A fitted model's guesses for real and hypothetical materials:

ML-HSE06 + spin-orbit coupling predicts that In₀.₁₂₅Ga₀.₈₇₅As₀.₁₈₇₅P₀.₈₁₂₅/Al₀.₁₂₅In₀.₈₇₅P, pseudomorphic on GaAs₀.₁₂₅P₀.₈₇₅(110) (remark: this method failed a lab check) has a band offset VBM(In₀.₁₂₅Ga₀.₈₇₅As₀.₁₈₇₅P₀.₈₁₂₅) − VBM(In₀.₈₇₅Al₀.₁₂₅P) of -0.15 eV.
ML-HSE06 + spin-orbit coupling predicts that GaSb₀.₃₁₂₅As₀.₆₈₇₅/Al₀.₇₅In₀.₂₅As, pseudomorphic on AlAs₀.₉₃₇₅Sb₀.₀₆₂₅(110) (remark: this method failed a lab check) has a band offset VBM(GaAs₀.₆₈₇₅Sb₀.₃₁₂₅) − VBM(In₀.₂₅Al₀.₇₅As) of 0.78 eV.